Formula & Space group & Case & Method & Remark & (1+/0) donor level above the valence band [eV] \\
\hline
AlAsO₄ & P3₁21, #152 & arsenic-site molybdenum & ML-HSE06 & further charges may be stable & 4.28 \\
Zn2AlO2N & Cmc21 & Mg on N's site & ML-HSE06 & further charges may be stable & 2.85 \\
Zr3N4 & Pnma & Nb on Zr's site & ML-r²SCAN with HSE06 band edges & further charges may be stable & 2.02 \\
SrSn(BO3)2 & R-3 & interstitial O & ML-r²SCAN with HSE06 band edges & further charges may be stable & 0.92 \\
ZnAl₂GeAs₄ & I4̄2m, #121 & germanium-site antimony & ML-r²SCAN+rVV10 with HSE06 band edges & further charges may be stable & 1.32 \\
Si & Cmcm & N on Si's site & ML-r²SCAN with HSE06 band edges & further charges may be stable & 0.30 \\
KErO₂ & R3̄m, #166 & oxygen-site chlorine & ML-HSE06 & further charges may be stable; 4f levels left out & 5.50 \\
CO & R-3m & O vacancy & ML-HSE06 & further charges may be stable & 1.04 \\
BaTaF7 & Pa-3 & Mo on Ta's site & ML-r²SCAN with HSE06 band edges & further charges may be stable & 4.08 \\
BaCaS₂ & P3̄m1, #164 & native sulfur interstitial & ML-HSE06 & further charges may be stable & 0.35 \\
RhAs₂ & P2₁/c, #14 & arsenic-site tellurium & ML-r²SCAN with HSE06 band edges & further charges may be stable & 0.58 \\
MgHg3Te4 & P-43m & La on Hg's site & ML-HSE06 & further charges may be stable & 0.77 \\